Calculated results with some random noise added

{"compound": "zinc blende boron arsenide", "space_group": "F4̄3m", "system": "Ti interstitial migration, q=+1, unpaired electrons: 3", "method": "approximate HSE", "remark": "If the spin changes on the way, to 1 unpaired electrons, the barrier in r2SCAN could be as low as 2.75 eV; If the spin changes on the way, to 1 unpaired electrons, the barrier in HSE06 could be as low as 2.76 eV", "migration barrier (in all three dimensions) [eV]": 3.47}